These calculated values have been blurred a little, so none is exact

approximate HSE06 gives Ca occupying one Ga site paired with the Al_Ga substitutional defect at nearest-neighbour distance in beta-Ga2O3 (C2/m) a Fermi-level-dependent binding energy at the host's own trapped hole's level of -0.04 eV. approximate HSE06 predicts that a nearest-neighbor pair of Mg substituting for Al and Ge replacing an Al atom in alpha-Al2O3 (R-3c) (remark: some electrons of Ge_Al–Mg_Al(-4) may be the host's own; some electrons of Ge_Al(-3) may be the host's own) has a stabilization energy of the pair in Ge_Al(-3) + Mg_Al(-1) → Ge_Al–Mg_Al(-4) of -1.1 eV. approximate HSE06 gives the C_Si-Ti_Si complex in beta-Si3N4 (P63/m) a complex binding energy, C_Si(-2) + Ti_Si(-1) → C_Si–Ti_Si(-3) of 0.44 eV. approximate HSE06 predicts that the 1NN complex of Sn on the In sublattice with the W_In substitutional defect in InGaZnO4 (P2/m) (an ordered alloy) has a binding energy for all-neutral constituents of -1.38 eV. approximate HSE06 predicts that Mg at a Si site paired with Mg substituting for Si in quartz (SiO2) (P3221) (remark: Mg_Si–Mg_Si can rearrange into a lower defect) has a binding energy (positive if they attract) (Mg_Si(-1) + Mg_Si(-1) → Mg_Si–Mg_Si(-2)) of 1.21 eV. approximate HSE06 gives an O interstitial beside an O atom at an interstitial site in bixbyite Y2O3 a E_B (neutral) of 0.35 eV. approximate HSE06 predicts that Ti replacing a Hf atom beside Mg replacing a Hf atom in HfZrO4 (Pc) (an ordered alloy) (remark: the host may rearrange around Mg_Hf–Ti_Hf(+1); the host may rearrange around Mg_Hf(+1); a lower state of Mg_Hf(+1) may be missing) has an energy lowering upon pairing, Mg_Hf(+1) + Ti_Hf(0) → Mg_Hf–Ti_Hf(+1) of 0.25 eV. approximate HSE06 predicts that Mg on Hf's site next to N on O's site in monoclinic HfO2 has a binding energy (positive if they attract) (Mg_Hf(0) + N_O(+2) → Mg_Hf–N_O(+2)) of 3.43 eV.